Estimates, from a fitted model

# ML-estimated band gap [eV]; ML-estimated zero-frequency dielectric constant; ML-estimated average atomic volume [Å³]; ML-estimated melting point [kelvin]; ML-estimated characteristic Debye temperature [K]
Cs2Lu14ZrO24 = 5.37, 16.3, 14.52, 2500, 367
AsBO3 = 4.86, 6.5, 12.73, 690, 337
Rb2ReH9 = 5.51, 5.7, 13.66, 590, 204
RbLiTe0.09S0.91 = 3.47, 8.2, 24.7, 1100, 258
Sr2SmTaO6 = 4.44, 26.9, 14.50, 2700, 411
Ti2Fe2O7 = 1.97, 28.7, 10.65, 1800, 608
CdAsSe3 = 1.77, 20.0, 25.3, 840, 182
Ag3P0.9V0.1O4 = 2.30, 9.8, 13.71, 1100, 216
Sc7F10 = 1.25, 9.8, 13.69, 1500, 483
EuMo2W2Bi3O18 = 3.02, 22.2, 14.23, 1300, 289
Sr3GdNaSm6Se14 = 2.03, 18.2, 26.5, 1700, 221
Cu3As0.69Sb0.31S4 = 1.15, 12.5, 18.81, 950, 319
RuSi3P2.6As0.4 = 1.69, 18.6, 16.38, 1600, 548
Tm0.85Mn1.15O3 = 1.22, 15.9, 11.64, 2100, 454
tetragonal Y0.25La0.75SbSe2O [P4/nmm, No. 129] = 0.91, 57, 23.7, 1300, 210
Ca2SrTeO6 = 4.12, 13.0, 13.62, 2300, 476